Estimated by a model fitted to DFT

When RbHoSe2(11-20) [R-3m] on a CdS(10-10) [P63mc] substrate is calculated with estimated r2SCAN+rVV10, the work of separation is 0.63 J/m².
When Bi(01-15) [R-3m] on a NbSe2(0001) [P63/mmc] substrate is calculated with estimated r2SCAN+rVV10, the work of separation is 0.48 J/m².
We ran estimated r2SCAN+rVV10 on In(110) [I4/mmm] on a Cr3Si(100) [Pm-3n] substrate and found that its work of separation is 2.58 J/m².
When Sc2C(0001) [P-3m1] on a Zr(0001) [P63/mmc] substrate is calculated with estimated r2SCAN+rVV10, the work of separation is 3.19 J/m².
When V2GaC(0001) [P63/mmc] on a Cs2S(100) [Pnma] substrate is calculated with estimated r2SCAN+rVV10 (remark: this method failed a lab check: work of separation), the work of separation is 0.55 J/m².
We ran estimated r2SCAN+rVV10 on Ir(110) [Fm-3m] on a Hf2Te(001) [C2/m] substrate and found that its work of separation is 3.47 J/m².
When Ca2Si(001) [Pnma] on a CaMgC2O6(10-14) [R-3] substrate is calculated with estimated r2SCAN+rVV10, the work of separation is 0.89 J/m².
We ran estimated r2SCAN+rVV10 on ZrSi2(010) [Cmcm] on a LiI(100) [Fm-3m] substrate (remark: this method failed a lab check: work of separation) and found that its work of separation is 0.72 J/m².
We ran estimated r2SCAN+rVV10 on Hf5Te4(110) [I4/m] on an YSi2(101) [I41/amd] substrate and found that its work of separation is 1.45 J/m².
When P21/c Pd7Se2(001) on P63/mcm Hf5Ge3(10-10) is calculated with estimated r2SCAN+rVV10, the work of separation is 4.07 J/m².
When ThGe(100) [Fm-3m] on a BiOF(001) [P4/nmm] substrate is calculated with estimated r2SCAN+rVV10 (remark: this method failed a lab check: work of separation), the work of separation is 0.95 J/m².
When NdTe(100) [Fm-3m] on a LaAsTe(101) [Pnma] substrate is calculated with estimated r2SCAN+rVV10 (remark: this method failed a lab check: work of separation), the work of separation is 0.7 J/m².
When Im-3m Li(100) on P-421m BaS3(001) is calculated with estimated r2SCAN+rVV10 (remark: this method failed a lab check: work of separation), the work of separation is 3.12 J/m².
We ran estimated r2SCAN+rVV10 on PdCu3(100) [Pm-3m] on a WO3(001) [P4/nmm] substrate (remark: this method failed a lab check: work of separation) and found that its work of separation is 1.09 J/m².
We ran estimated r2SCAN+rVV10 on RuAl(110) on Pd-ended PdCoO2(0001) (delafossite structure) (remark: this method has passed no lab check, and failed one on pairs that react) and found that its work of separation is 4.95 J/m².
When Zr5Si3(0001) [P63/mcm] on a NiSi2(111) [Fm-3m] substrate is calculated with estimated r2SCAN+rVV10, the work of separation is 3.35 J/m².
When ThTe(110) [Pm-3m] on a Tc(10-11) [P63/mmc] substrate is calculated with estimated r2SCAN+rVV10, the work of separation is 3.19 J/m².
When NbIr3(100) [Pm-3m] on a Mo(100) [Im-3m] substrate is calculated with estimated r2SCAN+rVV10, the work of separation is 5.48 J/m².
We ran estimated r2SCAN+rVV10 on K3P(10-10) [P63/mmc] on a SrIn2O4(100) [Pnma] substrate and found that its work of separation is 1.45 J/m².
When Cmcm YGe(111) on Pm-3m LaSn3(110) is calculated with estimated r2SCAN+rVV10, the work of separation is 1.49 J/m².
When AuSn(0001) [P63/mmc] on a TiB2(0001) [P6/mmm] substrate is calculated with estimated r2SCAN+rVV10, the work of separation is 3.82 J/m².
When YSb(100) [Fm-3m] on a TbHg(111) [Pm-3m] substrate is calculated with estimated r2SCAN+rVV10, the work of separation is 1.52 J/m².
We ran estimated r2SCAN+rVV10 on VB(111) [Cmcm] on a BeO(10-10) [P63mc] substrate (remark: this method failed a lab check: work of separation) and found that its work of separation is 0.95 J/m².
We ran estimated r2SCAN+rVV10 on SrSn(001) [Cmcm] on a RbTbSe2(10-14) [R-3m] substrate (remark: this method failed a lab check: work of separation) and found that its work of separation is 0.54 J/m².